RbTaBr3Cl3 (space group R3m, No. 160) by ML-r2SCAN+rVV10 -> electron mass (in the ab plane) 1.84 m_e
GaPaZrO6 (space group P-31c) by ML-r2SCAN+U -> electron mass (in the ab plane) 13.3 m_e
RbMgScBr6 (space group P-31c) by ML-r2SCAN+rVV10 -> electron mass (in the ab plane) 14.0 m_e
Cs2KTaSe4 (cesium potassium tantalum selenide) (space group I-42m, No. 121) by ML-r2SCAN+rVV10 -> electron mass (in the ab plane) 1.01 m_e
MgPtO3 (magnesium platinum oxide) (space group R-3, No. 148) by ML-r2SCAN -> electron mass (in the ab plane) 2.9 m_e
SrMg3GeN4 (space group I41/a, No. 88) by ML-r2SCAN -> electron mass (in the ab plane) 0.287 m_e
BiSrScO6 (bismuth strontium scandium oxide) (space group P42nm, No. 102) by ML-r2SCAN+U -> electron mass (in the ab plane) 1.29 m_e
Ca2AlCr3O8 (calcium aluminum chromium oxide) (space group R-3m, No. 166) by ML-r2SCAN -> electron mass (in the ab plane) 2.78 m_e
Ag3TeO3F3 (space group R3, No. 146) by ML-r2SCAN -> electron mass (in the ab plane) 0.41 m_e
Cd2SiS4 (space group I-42m) by ML-r2SCAN -> electron mass (in the ab plane) 0.264 m_e
Ag2HgBr4 (silver mercury bromide) (space group I-4, No. 82) by ML-r2SCAN+rVV10 -> electron mass (in the ab plane) 0.282 m_e
MgRh2RuO6 (magnesium rhodium ruthenium oxide) (space group R3, No. 146) by ML-r2SCAN -> electron mass (in the ab plane) 4.9 m_e
NH4GaBr4 (space group I4/mcm) by ML-r2SCAN+rVV10 -> electron mass (in the ab plane) 0.45 m_e
ZrGeH18C18S12O6 (space group P3m1) by ML-r2SCAN+rVV10 -> electron mass (in the ab plane) 3.6 m_e
CaAgScF6 (space group P-31c) by ML-r2SCAN -> electron mass (in the ab plane) 0.69 m_e
CsAlMo2O8 (cesium aluminum molybdenum oxide) (space group P-3m1, No. 164) by ML-r2SCAN -> electron mass (in the ab plane) 4.2 m_e
TlAc(SO3)2 (space group R-3) by ML-r2SCAN -> electron mass (in the ab plane) 1.10 m_e
ordered Sr2NI0.5Br0.5 (space group R-3m, No. 166) by ML-r2SCAN+rVV10 -> electron mass (in the ab plane) 0.50 m_e
CaAgP (calcium silver phosphide) (space group I41md, No. 109) by ML-r2SCAN+rVV10 -> electron mass (in the ab plane) 0.31 m_e
K3ZnF5 (space group I4/mcm) by ML-r2SCAN+rVV10 -> electron mass (in the ab plane) 0.61 m_e
Al6(CO3)5F3 (space group P63/m) by ML-r2SCAN -> electron mass (in the ab plane) 19.2 m_e
K2CeTmO4 (potassium cerium thulium oxide) (space group R-3m, No. 166) by ML-r2SCAN+rVV10 -> electron mass (in the ab plane) 0.88 m_e
Na2ZnSiO4 (space group I-4, No. 82) by ML-r2SCAN -> electron mass (in the ab plane) 0.44 m_e
K2LiAlH6 (potassium lithium aluminum hydride) (space group R-3m, No. 166) by ML-r2SCAN -> electron mass (in the ab plane) 0.40 m_e
NaBiTeSe (space group P63mc, No. 186) by ML-r2SCAN+rVV10 -> electron mass (in the ab plane) 0.139 m_e
CsUVS6 (cesium uranium vanadium sulfide) (space group P312, No. 149) by ML-r2SCAN+rVV10 -> electron mass (in the ab plane) 11.9 m_e
MgZrMn2S2O4 (space group I41/amd, No. 141) by ML-r2SCAN -> electron mass (in the ab plane) 0.46 m_e
CaIn2TiO6 (calcium indium titanium oxide) (space group R3, No. 146) by ML-r2SCAN -> electron mass (in the ab plane) 0.50 m_e
ordered NbBr1.5Cl1.5 (space group P-62m, No. 189) by ML-r2SCAN+rVV10 -> electron mass (in the ab plane) 9.8 m_e
Ba-Mg-Cu-Bi compound Ba2Mg2CuBi3 (space group P63/mmc, No. 194) by ML-r2SCAN -> electron mass (in the ab plane) 0.236 m_e
RbTl(SH)2 (space group I4/m) by ML-r2SCAN+rVV10 -> electron mass (in the ab plane) 0.39 m_e
Ra4Sb2S (space group I-42d, No. 122) by ML-r2SCAN+rVV10 -> electron mass (in the ab plane) 0.37 m_e